# Approximate values from a learned model for known or invented materials

With ML-DFT-r2SCAN, we obtain for the (0001) surface of LiSc3S4 in P-3m1 a work function of 1.94 eV.

Calculations on the (111) facet of TiMn₂Rh in P4/nmm with ML-DFT-r2SCAN yield a work function of 3.97 eV.

With ML-DFT-r2SCAN, we obtain for the (112̄) facet of ScAuMo in C2/m a work function of 4.07 eV.

Calculations on the (010) facet of InTaO₂ in P1̄ with ML-DFT-PBEsol yield a work function of 3.74 eV.

With ML-DFT-r2SCAN, we obtain for the (111) facet of Ba₂IrO₄ in C2/c a work function of 2.32 eV.

Calculations on the (310) facet of ZrRu₃ in Pm3̄m with ML-DFT-r2SCAN yield a work function of 4.11 eV.

With ML-DFT-r2SCAN, we obtain for the (001) facet of Ir₂GeSi in P2₁/c a work function of 4.69 eV.

With ML-DFT-r2SCAN, we obtain for the (111) facet of NdCuW₂ in P4/nmm a work function of 3.49 eV.